| Formula | Symmetry | Case | Theory | Remark | Result |
|---|---|---|---|---|---|
| CrHfHg3 | P21/m | - | ML-DFT-r2SCAN | - | ΔEf -0.01 eV/atom |
| Zn7Ba2F18 (011) surface | #2 | - | ML-DFT-r2SCAN | - | valence band maximum below the vacuum level 7.83 eV |
| Mg15LiGe16O48 | #35 | - | ML-HSEsol | - | ΔEf -2.16 eV/atom |
| KNa2O2H | #107 | - | ML-DFT-r2SCAN | - | high-frequency relative permittivity 2.45 |
| RuSc5S4 | #87 | - | ML-DFT-r2SCAN | - | electron-phonon resistivity at 300 K 84 micro-ohm cm |
| aluminum vanadate | #2 | molybdenum-for-vanadium substitution | ML-DFT-HSE06 | further charges may be stable | trap level Et − Ev (+1/0) 3.66 eV |
| FeMnO2 | #166 | neutral oxygen vacancy defect, oxygen-rich environment | ML-r²SCAN+U | - | formation enthalpy 4.68 eV |
| amorphous La–Mg–B–O–N (23.9 at.% La, 15.2 at.% Mg, 6.9 at.% B, 39.5 at.% O and 14.6 at.% N) | - | - | ML-r²SCAN with HSE06's shift | a learned potential made the glass; this method failed a lab check | predicted optical band gap Eg from the Tauc plot 3.38 eV |
| In0.4375Ga0.5625As/In0.0625Ga0.9375As heterojunction, (001) orientation, at the in-plane lattice constant of GaAs | - | - | ML-HSE06 + SOC | this method failed a lab check | conduction band offset (In0.0625Ga0.9375As relative to In0.4375Ga0.5625As) 0.25 eV |
| ZnCN2 | R-3m | - | ML-DFT-HSE06 | - | ΔEf -0.01 eV/atom |
| Ag3SbSe2S2 | #5 | silicon-for-antimony substitution, at the chemical potential limit most favorable to the defect | ML-r²SCAN+rVV10 with HSE06 band edges | further charges may be stable | formation energy with the Fermi level at midgap 0.52 eV |
| AuNi3Y2Gd | #62 | - | ML-r²SCAN+rVV10 | - | bulk modulus K 95 GPa |
| PbHfO3/LaSc0.25Y0.75O3 heterojunction, (001) orientation, at the in-plane lattice constant of SrSnO3 | - | - | an ML model of a dielectric-dependent hybrid + SOC | this method failed a lab check | conduction band offset (LaSc0.25Y0.75O3 relative to PbHfO3) 2.67 eV |
| amorphous Cu58La42 oxynitride with 14% N | - | - | ML-r²SCAN+rVV10 | a learned potential made the glass | gravimetric density 6.02 g/cm^3 |
| Sc2In2Cu7Pt4 | Fm-3m | neutral Sc vacancy, Sc-rich | ML-DFT-r2SCAN | - | formation enthalpy 2.83 eV |
| KLiAgSbS4 | P31 | - | ML-r²SCAN+rVV10 | - | mh 1.63 m_e |